Ca$_2$ZnAl$_6$ [C2/m] by ML-DFT-r2SCAN -> volume-normalised absorption cross-section of a small spherical particle in water over 700–1350 nm 3.41 μm²/μm³